PbS (100) with an Ag2F (01-11) overlayer
functional: ML-r2SCAN+rVV10 with HSE06 band edges
remark: this method failed a lab check
ΦBn: -0.01 eV

CsZnP [I-42d]
functional: ML-HSEsol
E_f: -0.43 eV/atom

ZrC (100)/ZrSe2 monolayer
functional: ML-r2SCAN+rVV10 with HSE06 band edges
remark: this method failed a lab check
ΦBn: 0.20 eV

PbSn0.75Ti0.25O3/SrSnO3 on KTaO3(001)
functional: an ML model of a dielectric-dependent hybrid+SOC
remark: this method failed a lab check
conduction band lineup (SrSnO3 measured from PbSn0.75Ti0.25O3): -0.12 eV